{"formula": "non-crystalline SiO2–Al2O3–SrO (74.3 mol% SiO2, 14.3 mol% Al2O3, 11.4 mol% SrO)", "xc": "ML-DFT-r2SCAN", "remark": "a learned potential made the glass", "predicted E_gap (incl. tail states) [eV]": 4.58}
{"formula": "amorphous Ge28As57Te15", "xc": "ML-r2SCAN+D3", "remark": "a learned potential made the glass", "predicted bandgap energy with band tails omitted [eV]": 1.16}
{"formula": "non-crystalline Ge21Si5Te27Se47 (at.%)", "xc": "ML-DFT-HSE06", "remark": "a learned potential made the glass", "predicted bandgap energy with band tails omitted [eV]": 1.84}
{"formula": "amorphous Ga11Si11S69Te9", "xc": "ML-r2SCAN+D3", "remark": "a learned potential made the glass", "predicted bandgap energy with band tails omitted [eV]": 1.56}
{"formula": "amorphous silicon tantalum oxynitride (Si₀.₇₆Ta₀.₂₄O₁.₄₆₄N₀.₄₃₇)", "xc": "ML-DFT-HSE06", "remark": "a learned potential made the glass", "predicted E_gap (incl. tail states) [eV]": 3.49}
{"formula": "non-crystalline SiO2–MgO (73 mol% SiO2, 27 mol% MgO)", "xc": "ML-DFT-r2SCAN", "remark": "a learned potential made the glass", "predicted E_gap (incl. tail states) [eV]": 4.43}
{"formula": "non-crystalline Al0.57Si0.39La0.04O1.5N0.13", "xc": "ML-DFT-HSE06", "remark": "a learned potential made the glass", "predicted E_gap (incl. tail states) [eV]": 4.82}
{"formula": "non-crystalline Ge28Si4Se68 (at.%)", "xc": "ML-DFT-HSE06", "remark": "a learned potential made the glass", "predicted bandgap energy with band tails omitted [eV]": 2.31}
{"formula": "non-crystalline Ge10Si22As7Se5S56 (at.%)", "xc": "ML-r2SCAN+D3", "remark": "a learned potential made the glass", "predicted bandgap energy with band tails omitted [eV]": 2.45}
{"formula": "non-crystalline Si31Sb13S56 (at.%)", "xc": "ML-DFT-HSE06", "remark": "a learned potential made the glass", "predicted bandgap energy with band tails omitted [eV]": 2.76}
{"formula": "non-crystalline Ge0.47Ta0.44Ti0.09O1.13N0.72", "xc": "ML-DFT-HSE06", "remark": "a learned potential made the glass", "predicted E_gap (incl. tail states) [eV]": 3.15}
{"formula": "non-crystalline Ge28As22Sb6Se44 (at.%)", "xc": "ML-DFT-HSE06", "remark": "a learned potential made the glass", "predicted bandgap energy with band tails omitted [eV]": 1.85}
{"formula": "non-crystalline Y2O3–Al2O3–SiO2 (58.4 mol% Y2O3, 18.6 mol% Al2O3, 23 mol% SiO2)", "xc": "ML-DFT-r2SCAN", "remark": "a learned potential made the glass", "predicted E_gap (incl. tail states) [eV]": 4.27}
{"formula": "amorphous Si83Al9Ti8 oxynitride with 40% N", "xc": "ML-DFT-HSE06", "remark": "a learned potential made the glass", "predicted E_gap (incl. tail states) [eV]": 3.19}
{"formula": "non-crystalline As42Sb10S48 (at.%)", "xc": "ML-r2SCAN+D3", "remark": "a learned potential made the glass", "predicted bandgap energy with band tails omitted [eV]": 1.80}
{"formula": "amorphous Ga37S63", "xc": "ML-DFT-HSE06", "remark": "a learned potential made the glass", "predicted bandgap energy with band tails omitted [eV]": 2.98}
{"formula": "amorphous Ta91Y9 oxynitride with 14% N", "xc": "ML-DFT-r2SCAN", "remark": "a learned potential made the glass", "predicted E_gap (incl. tail states) [eV]": 2.95}
{"formula": "non-crystalline Ge12Te41S47 (at.%)", "xc": "ML-DFT-HSE06", "remark": "a learned potential made the glass", "predicted bandgap energy with band tails omitted [eV]": 1.72}
{"formula": "non-crystalline SiO2–Ta2O5 (93 mol% SiO2, 7 mol% Ta2O5)", "xc": "ML-DFT-r2SCAN", "remark": "a learned potential made the glass", "predicted E_gap (incl. tail states) [eV]": 4.53}
{"formula": "non-crystalline SiO2–MgO–Al2O3 (47.6 mol% SiO2, 44.3 mol% MgO, 8.1 mol% Al2O3)", "xc": "ML-DFT-HSE06", "remark": "a learned potential made the glass", "predicted E_gap (incl. tail states) [eV]": 5.36}
{"formula": "non-crystalline Ga7As61Te6Se26 (at.%)", "xc": "ML-DFT-HSE06", "remark": "a learned potential made the glass", "predicted bandgap energy with band tails omitted [eV]": 1.74}
{"formula": "non-crystalline Al2O3–La2O3–SiO2 (41.4 mol% Al2O3, 31 mol% La2O3, 27.6 mol% SiO2)", "xc": "ML-DFT-r2SCAN", "remark": "a learned potential made the glass", "predicted E_gap (incl. tail states) [eV]": 4.27}
{"formula": "non-crystalline Sc2O3–Al2O3–Y2O3 (58 mol% Sc2O3, 29 mol% Al2O3, 13 mol% Y2O3)", "xc": "ML-DFT-r2SCAN", "remark": "a learned potential made the glass", "predicted E_gap (incl. tail states) [eV]": 4.10}
{"formula": "non-crystalline Si0.44Mg0.29Sr0.27O1.03N0.27", "xc": "ML-DFT-r2SCAN", "remark": "a learned potential made the glass", "predicted E_gap (incl. tail states) [eV]": 3.15}